Estimated by a model fitted to DFT

Formula  Space group  System  Method  Binding energy at E_F = the host's own trapped hole's level [eV]
monoclinic HfO2  P21/c  single Ag atom replacing Hf with Si on the Hf sublattice as its nearest neighbour  surrogate HSE06  0.53